1. FrCuGaF6 [Imma]: ML-r2SCAN shifted to the HSE06 gap n at 589 nm 1.49
2. SrAgCuSe2 [C2/m]: ML-DFT-r2SCAN hole effective mass along the c axis 1.36 mₑ
3. AlAsSe4 [P-42c]: ML-r2SCAN+rVV10 largest frequency gap in the phonon band structure 70 cm⁻¹
4. La4AuCu [P21/m]: ML-DFT-r2SCAN energy width ΔE of the hyperbolic window 0.000 eV
5. Ca3Pd5 [P4/mmm]: ML-DFT-r2SCAN cohesive energy per atom 3.93 eV atom⁻¹
6. LaMg4Ir2 [P42/mnm]: ML-DFT-r2SCAN imaginary part of the interband dielectric function at 3 eV 13.0
7. Ba13Tl7As3I22Br2 [Cmcm]: ML-r2SCAN+rVV10 heat of formation with spin-orbit effects included -1.67 eV atom⁻¹
8. PbCu2(SeO3)2Br2 [P21], (001) surface: ML-DFT-r2SCAN directionally averaged tensile surface stress 0.10 N/m